{"compound": "Ni2WS", "space_group": "Cm", "method": "ML-r²SCAN+rVV10", "E_coh with spin-orbit coupling [eV/atom]": 5.35}
{"compound": "In2AgSr8", "space_group": "C2/m, #12", "method": "ML-r2SCAN meta-GGA", "E_coh with spin-orbit coupling [eV/atom]": 2.27}
{"compound": "Y2Hf2BiSb", "space_group": "I4mm", "method": "ML-r2SCAN meta-GGA", "E_coh with spin-orbit coupling [eV/atom]": 4.82}
{"compound": "Zn4Pd2Mg2Te", "space_group": "I4/mmm, #139", "method": "ML-r2SCAN meta-GGA", "E_coh with spin-orbit coupling [eV/atom]": 2.54}
{"compound": "MgSiAsP", "space_group": "Cc, #9", "method": "ML-r²SCAN+rVV10", "E_coh with spin-orbit coupling [eV/atom]": 3.81}
{"compound": "Rh2Se2O", "space_group": "R-3m, #166", "method": "ML-r²SCAN+rVV10", "E_coh with spin-orbit coupling [eV/atom]": 4.43}
{"compound": "NiTiP2", "space_group": "P4/nmm, #129", "method": "ML-r2SCAN meta-GGA", "E_coh with spin-orbit coupling [eV/atom]": 4.84}
{"compound": "PbNa4Ge2Se6", "space_group": "C2, #5", "method": "ML-r²SCAN+rVV10", "E_coh with spin-orbit coupling [eV/atom]": 3.21}
{"compound": "NiAl8", "space_group": "I4/mmm, #139", "method": "ML-r2SCAN meta-GGA", "E_coh with spin-orbit coupling [eV/atom]": 3.73}
{"compound": "W5Y9O5", "space_group": "P4/n, #85", "method": "ML-r²SCAN+rVV10", "E_coh with spin-orbit coupling [eV/atom]": 6.56}
{"compound": "Sn2Ag18YCa3", "space_group": "P4/mmm, #123", "method": "ML-r2SCAN meta-GGA", "E_coh with spin-orbit coupling [eV/atom]": 3.03}
{"compound": "Sb6AuAs2Se3", "space_group": "C2/m, #12", "method": "ML-r2SCAN meta-GGA", "E_coh with spin-orbit coupling [eV/atom]": 2.73}
{"compound": "SnHgCsS3", "space_group": "C2/m, #12", "method": "ML-r²SCAN+rVV10", "E_coh with spin-orbit coupling [eV/atom]": 3.02}
{"compound": "AuCoMo", "space_group": "Cmcm, #63", "method": "ML-r2SCAN meta-GGA", "E_coh with spin-orbit coupling [eV/atom]": 4.46}
{"compound": "AuPd2Ir", "space_group": "P4/mmm, #123", "method": "ML-r2SCAN meta-GGA", "E_coh with spin-orbit coupling [eV/atom]": 4.47}
{"compound": "Ta2V4Mg3C3", "space_group": "C2/c", "method": "ML-r2SCAN meta-GGA", "E_coh with spin-orbit coupling [eV/atom]": 5.50}
{"compound": "ThSiO4", "space_group": "I41/amd, #141", "method": "ML-r²SCAN+rVV10", "E_coh with spin-orbit coupling [eV/atom]": 7.29}
{"compound": "Ta2RaBaAs2O13", "space_group": "R-3m, #166", "method": "ML-r2SCAN meta-GGA", "E_coh with spin-orbit coupling [eV/atom]": 5.61}
{"compound": "Pt6ZnSn2", "space_group": "Immm", "method": "ML-r2SCAN meta-GGA", "E_coh with spin-orbit coupling [eV/atom]": 4.60}
{"compound": "Cs2KSn2Br7", "space_group": "I4/mmm", "method": "ML-r²SCAN+rVV10", "E_coh with spin-orbit coupling [eV/atom]": 2.91}
{"compound": "RhIr2CoZn2Nb2", "space_group": "P2/c, #13", "method": "ML-r2SCAN meta-GGA", "E_coh with spin-orbit coupling [eV/atom]": 5.25}
{"compound": "Ra3Sb2S8", "space_group": "P-3m1, #164", "method": "ML-r²SCAN+rVV10", "E_coh with spin-orbit coupling [eV/atom]": 3.94}
{"compound": "InZnSbTe", "space_group": "P3m1, #156", "method": "ML-r²SCAN+rVV10", "E_coh with spin-orbit coupling [eV/atom]": 2.60}
{"compound": "Ba2Y2Re3SiPd8", "space_group": "P-6m2, #187", "method": "ML-r2SCAN meta-GGA", "E_coh with spin-orbit coupling [eV/atom]": 4.95}
{"compound": "TiMnIr2O8", "space_group": "P63mc", "method": "ML-r2SCAN meta-GGA", "E_coh with spin-orbit coupling [eV/atom]": 5.31}
{"compound": "K2Li4Tl3Bi3", "space_group": "Pbcm", "method": "ML-r²SCAN+rVV10", "E_coh with spin-orbit coupling [eV/atom]": 2.09}
{"compound": "WMgSr2O6", "space_group": "Fm-3m, #225", "method": "ML-r2SCAN meta-GGA", "E_coh with spin-orbit coupling [eV/atom]": 6.03}
{"compound": "GaBa2PO", "space_group": "P21/m, #11", "method": "ML-r²SCAN+rVV10", "E_coh with spin-orbit coupling [eV/atom]": 4.43}
{"compound": "Pt5AuP", "space_group": "P4/mmm, #123", "method": "ML-r2SCAN meta-GGA", "E_coh with spin-orbit coupling [eV/atom]": 4.85}
{"compound": "Ga3PdIr4Ba2", "space_group": "P-4m2, #115", "method": "ML-r2SCAN meta-GGA", "E_coh with spin-orbit coupling [eV/atom]": 4.68}
{"compound": "AuNi2Al9", "space_group": "I41/amd", "method": "ML-r2SCAN meta-GGA", "E_coh with spin-orbit coupling [eV/atom]": 4.04}
{"compound": "CuSnSb2", "space_group": "Cmmm", "method": "ML-r²SCAN+rVV10", "E_coh with spin-orbit coupling [eV/atom]": 3.11}